Task: estimate the ML-HSE06 result for the point defect N_{O} in monoclinic lanthanum niobate in #15 (remark: further charges may be stable).
Answer: (−/0) CTL above the VBM 1.91 eV

Task: estimate the ML-r²SCAN+rVV10 result for cadmium(0001) on YLF(112) (remark: this method failed a lab check).
Answer: work of separation 0.31 J/m²

Q: What does ML-r²SCAN+rVV10 give for amorphous Si35La24Cr24Ba17 oxide (remark: a learned potential made the glass)?
A: The energy of formation ΔE_f is -3.06 eV per atom.

Q: What does ML-r²SCAN give for a-HfNbSiOx (Hf:Nb:Si = 56:23:21) (remark: a learned potential made the glass)?
A: The DC dielectric constant is 15.0.

Task: estimate the ML-r²SCAN result for monoclinic Ti7GeO16 in #11.
Answer: estimated E_gap 2.58 eV

Task: estimate the ML-r²SCAN result for amorphous Ag42Mg33In25 oxide (remark: a learned potential made the glass).
Answer: DC dielectric constant 14.0

Q: What does ML-r²SCAN give for amorphous SiO2/HfO2 with a mixed-oxide dipole layer (75% La, 25% Th) (remark: a learned potential made the glass; this method failed a lab check; the HfO2 is largely crystalline)?
A: The change in threshold voltage is -0.577 V.

Task: estimate the ML-HSE06 + SOC result for Hg0.6875Cd0.0625Mg0.25S0.6875Te0.3125/In0.6875Ga0.3125As0.6875P0.3125 on InP(001) (remark: this method failed a lab check).
Answer: E_v(Hg0.6875Cd0.0625Mg0.25S0.6875Te0.3125) - E_v(In0.6875Ga0.3125As0.6875P0.3125) -0.18 eV

Q: What does ML-r²SCAN+rVV10 give for Bi2OS2(001) (P4/nmm)/strontium stannate (100) (Pm-3m) (remark: this method failed a lab check)?
A: The work of separation is 1.12 J/m².

Task: estimate the ML-r²SCAN+rVV10 result for Al in dilute solid solution in rhombohedral antimony in #166.
Answer: solution energy E_sol (elemental solute reference) 0.34 eV

Task: estimate the ML-HSE06 result for orthorhombic CuPO3 in #28.
Answer: static relative permittivity 5.24

Task: estimate the ML-r²SCAN, quasi-harmonic to first order result for rhombohedral BaCaO2 in #166.
Answer: average linear CTE at 300 K (r2SCAN) 15.1 ppm/°C

Task: estimate the ML-r²SCAN result for the (101) surface of BeAl2GeN4 in I-42m (from the bulk band edges).
Answer: ionization potential (IP) 6.59 eV

Q: What does ML-r²SCAN give for a (010)-oriented surface of orthorhombic Ag3Zn2NbO6 in #19?
A: The surface energy is 0.74 J/m².

Task: estimate the ML-r²SCAN+rVV10 result for monoclinic CsMgTl2Br8 in #5.
Answer: electron effective mass 2.15 m₀

Task: estimate the ML-r²SCAN with HSE06 band edges result for N on P's site in InGaP2 in R3m (in the growth that favours it most) (remark: further charges may be stable).
Answer: formation energy with the Fermi level at midgap 1.21 eV

Task: estimate the ML-r²SCAN result for a (010)-oriented surface of orthorhombic SrPdZn2In in #44.
Answer: surface energy 0.85 J/m²

Task: estimate the ML-r²SCAN result for largely disordered La on amorphous Al2O3 (remark: a learned potential made the glass).
Answer: work of separation with slabs frozen at the interface geometry 3.67 J/m²

Task: estimate the ML-r²SCAN+rVV10 result for triclinic In2NP in #1 (calculated at 300 K).
Answer: isotopically pure lattice thermal conductivity 25.8 W/m·K

Q: What does ML-r²SCAN give for RbMgGaF6 in Imma?
A: The enthalpy of formation is -3.33 eV per atom.

Task: estimate the ML-r²SCAN result for Cs2Nd6Sn3Hg2S18 in P42/m (at 300 K).
Answer: isotopically pure lattice thermal conductivity 0.77 W/m·K

Task: estimate the ML-HSE06 result for the (010) surface of Bi2Ge2O7 in C2/m (from the bulk band edges).
Answer: ionization potential (IP) 6.11 eV

Task: estimate the ML-HSE06 result for a-Ga–Ge–Si–Se (10 at.% Ga, 24 at.% Ge, 16 at.% Si and 50 at.% Se) (remark: a learned potential made the glass).
Answer: estimated band gap (tail states excluded) 2.03 eV

Task: estimate the ML-r²SCAN result for orthorhombic MnGa2Si3 in #25.
Answer: enthalpy of formation 0.02 eV per atom